tetragonal Ni4Rh4Cu (space group I4/mmm, #139) was studied in ML-DFT-r2SCAN, where its predicted band gap equals 0.00 eV.
Within ML-r²SCAN with HSE06's shift, Se79Ge17Te4 glass (remark: a learned potential made the glass; this method failed a lab check) is found to have a predicted Tauc gap of 1.58 eV.
Within ML-r²SCAN with HSE06 band edges, a substitutional I impurity at the S site (I_S) in tetragonal GeS2 (space group I-42d, #122) (remark: further charges may be stable) is found to have a transition level above valence band (+1/0) of 2.15 eV.
A substitutional N impurity at the O site (N_O) in orthorhombic perovskite BaPuO3 (in the growth regime where the defect forms most readily) was studied in ML-r²SCAN with HSE06 band edges (remark: further charges may be stable), where its formation energy with Fermi level in mid gap equals 2.15 eV.
Within ML-DFT-r2SCAN, orthorhombic ordered Hf0.5Zr1.5Ir (space group Pmc21, #26) is found to have a plasma frequency of 2.74 eV.
A substitutional Mg impurity at the Ga site (Mg_Ga) in tetragonal ordered Ga0.5Al0.5As (space group I-42d, #122) was studied in ML-r²SCAN with HSE06 band edges (remark: further charges may be stable), where its transition level above valence band (0/-1) equals 0.03 eV.
monoclinic ScPaSe4 (space group C2/m, #12) was studied in ML-HSE06+D3, where its formation energy equals -1.65 eV per atom.
triclinic C8H6BrN (space group P-1, #2) was studied in ML-r²SCAN+rVV10, where its electron effective mass equals 4.9 electron masses.
Within ML-DFT-r2SCAN, tetragonal Co3Ir2Ga4Al (space group P4/mmm, #123) is found to have a shear modulus of 94 GPa.
trigonal Dy5Cr(BO3)6 (space group P-3, #147) was studied in ML-DFT-HSE06 (remark: 4f levels left out), where its predicted band gap equals 5.24 eV.
amorphous C41Te36Se18S5 was studied in ML-DFT-r2SCAN (remark: a learned potential made the glass), where its static dielectric constant equals 14.2.
NaBaTaNbO5N (space group P4mm) was studied in ML-r²SCAN+rVV10, where its predicted band gap equals 1.43 eV.
Within ML-HSE06+SOC, AlAsP (56.25% P)/In0.0625Al0.9375As0.125P0.875, (110) orientation, at the in-plane lattice constant of GaAs (remark: this method failed a lab check) is found to have a hole barrier from the first layer into the second of 0.09 eV.
amorphous Sn17Te83 was studied in ML-r²SCAN+rVV10 (remark: a learned potential made the glass), where its Young's modulus equals 21.9 GPa.
orthorhombic Sr2WO4S(1 0 0) surface (space group Pna21, #33) (from the bulk band edges) was studied in ML-r²SCAN+U, where its ionization energy equals 5.73 eV.
The (112) surface of Ni4Ir2Y2C (space group P4/mmm) was studied in ML-BEEF-vdW, on RPBE's structures, where its adsorption energy of OH by BEEF-vdW equals -1.37 eV.